Surrogate-model predictions for materials that may not exist (not first-principles results):

* monolayer Sb2Te3 on CoSi2(111): ML-r2SCAN+rVV10 with HSE06 band edges (remark: this method failed a lab check) ΦBn 0.0 eV
* amorphous Al-Te-La-O-N (cation ratio Al:Te:La = 41:30:29, N/(N+O) = 0.32): ML-r2SCAN with HSE06's shift (remark: a learned potential made the glass; this method failed a lab check) estimated Tauc band gap 3.3 eV
* crystalline Ir3Zr gate on amorphous HfO2: ML-r²SCAN (remark: a learned potential made the glass) unrelaxed Wad 3.3 J/m2
* amorphous Al–C–H (22 at.% Al, 31 at.% C and 47 at.% H, ρ = 1.795 g/cm³): ML-r2SCAN+rVV10 (remark: a learned potential made the glass) tensile modulus 86 GPa
* Sr4Sc4CZr7 (P-42m): ML-r²SCAN bulk modulus B 41 GPa
* Ti2Ga3 contact to 4H-SiC(0001): ML-r2SCAN with HSE06 band edges (remark: this method failed a lab check) ΦBn 1.0 eV
* Ca7P8H2Pd13 (P63/mmc), neutral P vacancy (V_{P}), phosphorus chemical potential at its upper limit: ML-r²SCAN formation energy E_f 1.9 eV
* AlGeCN(110) (Pmm2): ML-r2SCAN+rVV10 ionisation energy 5.2 eV
* Ga3Nb5N8 (P1): ML-r²SCAN ωp 2.3 eV
* Cd0.9375Mg0.0625S0.5Te0.5/In0.6875Ga0.3125As0.4375Sb0.5625 heterojunction grown on GaSb(110): ML-HSE06 + spin-orbit coupling (remark: this method failed a lab check) Ec(In0.6875Ga0.3125As0.4375Sb0.5625) - Ec(Cd0.9375Mg0.0625S0.5Te0.5) -0.2 eV
* crystalline Hf3VC4 gate on amorphous Al2O3, with 4.5 O/nm² at the interface: ML-r²SCAN (remark: a learned potential made the glass) unrelaxed Wad 2.9 J/m2
* amorphous Ge–Te–Se (28 at.% Ge, 25 at.% Te and 47 at.% Se): ML-r2SCAN+rVV10 (remark: a learned potential made the glass) mass per unit volume 4.6 g/cc
* amorphous LaHfZrSiOx (La:Hf:Zr:Si = 57:22:16:5): ML-r²SCAN (remark: a learned potential made the glass) DC dielectric constant 23
* Ta4Ti3Fe9C4 (P4/nmm): ML-r²SCAN ωp 2.2 eV
* Pb26HgS27 (Ccce): ML-HSE06 with spin-orbit coupling where it matters, averaged at 300 K, over all directions average hole effective mass (HSE06) 0.25 mₑ
* crystalline AgNi gate on amorphous ZrO2: ML-r²SCAN (remark: a learned potential made the glass; this method failed a lab check) eWF 4.3 eV
* Ti2NbPd (P4/mmm): ML-r²SCAN shear modulus of elasticity 46 GPa
* Fe (P63/mmc), Mn at infinite dilution: ML-r²SCAN solution energy referenced to the solute's elemental chemical potential 0.2 eV
* Mo2C(01-11) (P-3m1): ML-RPBE RPBE adsorption energy of CH3 0.1 eV
* Hg3GaIr2 (Pmmm): ML-r2SCAN+rVV10 ωp 4.9 eV
* amorphous Sn–Sb–Se (7 at.% Sn, 35 at.% Sb and 58 at.% Se): ML-r2SCAN+rVV10 (remark: a learned potential made the glass) tensile modulus 20 GPa
* In0.5Al0.5Sb/In0.5Al0.5As0.25Sb0.75 heterojunction grown on InAs(001): ML-HSE06 + spin-orbit coupling (remark: this method failed a lab check) Ev(In0.5Al0.5Sb) - Ev(In0.5Al0.5As0.25Sb0.75) 0.2 eV
* LuMo gate on amorphous HfO2, with 7 O/nm² at the interface: ML-r²SCAN (remark: a learned potential made the glass) unrelaxed Wad 3.7 J/m2
* antifluorite K2Te(110)/orthorhombic CaH2(001), fit 2: ML-r2SCAN+rVV10 (remark: this method failed a lab check) ideal work of separation (W_sep) 0.4 J/m2